Estimated by a model fitted to DFT

α-aluminum oxide, Fe-Mn pair (Fe_Al–Mn_Al)
functional: surrogate hybrid DFT (HSE06)
complex binding energy (positive means attraction) for n-type limit, E_F = E_c: -0.8 eV